Compound & Space group & System & Method & Remark & Result \\
\hline
AuSn(0001) grown on copper(I) sulfide (100) & - & - & ML-r2SCAN+rVV10 & this method failed a lab check & work of separation 1.1 J/m² \\
Na4Y3ScO8 & R-3m & - & ML-r²SCAN & - & mean lattice thermal conductivity with one isotope of each element at 300 K by the Boltzmann equation in r2SCAN 5 W/(m K) \\
interface between lanthanum(001) and lanthanum oxybromide (001) (matlockite structure) & - & - & ML-r2SCAN+rVV10 with HSE06 band edges & - & electron barrier 0.6 eV \\
Co2VSn & I41/amd & (101) surface & ML-r²SCAN & - & surface energy 1.8 J/m² \\
BaAs2F12 & Pnna & neutral As vacancy, As-rich & ML-r2SCAN+rVV10 & - & formation energy 13.5 eV \\
RbLiHfS$_{3}$ (rubidium lithium hafnium sulfide) & Cmcm, #63 & at 300 K & ML-r²SCAN & - & isotopically pure lattice thermal conductivity 2.5 W/(m K) \\
Hf-Sc-Sn compound Hf$_{2}$Sc$_{3}$Sn$_{4}$ & P2$_{1}$/c, #14 & (210) facet & ML-r²SCAN & - & work function 4.0 eV \\
K$_{3}$CeSnNO$_{4}$ & C2/c, #15 & - & ML-r²SCAN & - & electron effective mass 19 electron masses \\
interface between indium(101) and TiO2-terminated strontium titanate (001) (cubic perovskite structure) & - & - & ML-r2SCAN+rVV10 with HSE06 band edges & - & electron barrier 0.1 eV \\
YRh on a silicon(001) substrate, with segregated W & - & - & ML-r²SCAN & - & interface energy 0.1 J/m² \\
InGaSb (75% In)/AlAsSb (81.25% Sb) heterostructure, coherently strained to (001)-oriented InAs & - & - & ML-HSE06 + spin-orbit coupling & this method failed a lab check & hole barrier from the first layer into the second 0.8 eV \\
I4/mmm In(001) on Fm-3m SrTe(100), fit 2 & - & - & ML-r2SCAN+rVV10 with HSE06 band edges & this method failed a lab check & electron barrier 0.9 eV \\
Nb2Ga3Si2Ni3Pd4 & Pmma & - & ML-r²SCAN & - & plasma frequency 2.8 eV \\
C$_{26}$H$_{22}$N$_{6}$ & Cmme, #67 & - & ML-r2SCAN+rVV10 & - & hole mass 5 m_e \\
Y-Pd-Au compound Y$_{3}$Pd$_{2}$Au$_{3}$ & P4/mmm, #123 & (110) facet & ML-r²SCAN & - & work function 3.5 eV \\
Mg8IrPd2 & C2/m & - & ML-r²SCAN & - & bulk modulus 67 GPa \\
amorphous Zn50Ag28In19Zr3 oxide & - & - & ML-r2SCAN+rVV10 & a learned potential made the glass & density 6.5 g/cm³ \\
Ca$_{6}$SnO$_{8}$ (calcium tin oxide) & Fm-3m, #225 & Ca interstitial, in the growth that favours it most & ML-r2SCAN with HSE06 band edges & further charges may be stable & formation energy with Fermi level in mid gap -0.9 eV \\
Zr$_{4}$SnC$_{2}$Se & P-6m2, #187 & (20-21) facet & ML-RPBE & - & adsorption energy of CO by RPBE -1.6 eV \\
HfIr$_{3}$ on a silicon(110) substrate & - & - & ML-r²SCAN & - & interface energy -0.2 J/m² \\
Ag$_{2}$Mn$_{2}$Se$_{3}$ (silver manganese selenide) & R-3m, #166 & (01-15) facet & ML-r2SCAN+rVV10 & - & ionization energy 4.9 eV \\
amorphous Ge36Te46Se18 & - & - & ML-r2SCAN with HSE06's shift & a learned potential made the glass; this method failed a lab check & estimated Tauc gap 0.6 eV \\
dinickel boride on an indium phosphide (110) substrate & - & - & ML-r²SCAN & - & interface energy 1.1 J/m² \\
amorphous Al-Hf-Si-O-N (cation ratio Al:Hf:Si = 38:34:28, N/(N+O) = 0.29) & - & - & ML-r²SCAN & a learned potential made the glass & static dielectric constant 12 \\
Fe3Ti on amorphous HfSiO4 & - & - & ML-r²SCAN & a learned potential made the glass; this method failed a lab check & effective work function 4.1 eV \\
In2O(AsO4) & P-1 & - & ML-r2SCAN+D4 & - & formation energy -1.6 eV per atom \\
Na$_{4}$Ce$_{3}$PuS$_{8}$ (sodium cerium plutonium sulfide) & R-3m, #166 & - & ML-HSE & - & electronic permittivity 4.5 \\
Ga$_{3}$BiO$_{6}$ (gallium bismuth oxide) & C2, #5 & at 300 K & ML-r²SCAN & - & isotopically pure lattice thermal conductivity 2.5 W/(m K) \\
amorphous Ge–Si–As–Te–Se (19 at.% Ge, 12 at.% Si, 6 at.% As, 54 at.% Te and 9 at.% Se) & - & - & ML-r2SCAN+D3 & a learned potential made the glass & formation energy 0.0 eV/atom \\
Mg2B2O5 & P-1 & Li on Mg's site & ML-DD-RSH-CAM & further charges may be stable & transition level above valence band (0/-1) 2.7 eV \\
Na2ZnSiO4 & Pc & (100) surface & ML-r²SCAN & - & surface energy 0.8 J/m² \\
Sb2TeSeS & P-1 & - & ML-HSE & - & estimated band gap 1.1 eV \\